These calculated values have been blurred a little, so none is exact

formula, symmetry, case, method, remark, binding energy (positive if they attract) (between neutral defects) [eV]
monoclinic HfO2, P21/c, substitutional Al on the Hf site immediately neighbouring the In-on-Hf substitution, approximate HSE06, the host may rearrange around Al_Hf–In_Hf(0), 1.79